crystal, symmetry, functional, excess of the least direct gap over the band gap by DD-r2SCANH [eV]
NaReO4 (sodium perrhenate), #88, ML-DD-r2SCANH with spin-orbit coupling, 0.02
NaInSn2Sb4, #82, ML-DD-r2SCANH with spin-orbit coupling, 0.01
CsUTaO6, #74, ML-DD-r2SCANH with spin-orbit coupling, 0.06
Mg2Zn2CdO5, #47, ML-DD-r2SCANH with spin-orbit coupling, 0.30